## Gd3ScO6 in R-3, interstitial Sc
ML-r²SCAN with HSE06 band edges results
remark: further charges may be stable
(+1/0) defect level above the top of the valence band: 5.2 eV